Properties predicted by machine learning for possibly hypothetical materials (not simulated directly):

[ML-DFT-r2SCAN] RuB2 on β-Ga2O3 (-201): γ_int = 0.7 J/m2